Machine-learning estimates, not calculations

Within surrogate r²SCAN+rVV10, HfH2 (101) on a ZnAs (001) substrate (remark: this method failed a lab check: work of separation) is found to have an interfacial work of separation of 1.54 J/m2.
Within surrogate r²SCAN+rVV10, In (110) on a LaSe (100) substrate is found to have an interfacial work of separation of 1.16 J/m2.
MgB4 (100) on a MgTe (10-10) substrate was studied in surrogate r²SCAN+rVV10, where its interfacial work of separation equals 0.75 J/m2.
Cu3Al (021) on a Mg (0001) substrate was studied in surrogate r²SCAN+rVV10, where its interfacial work of separation equals 2.03 J/m2.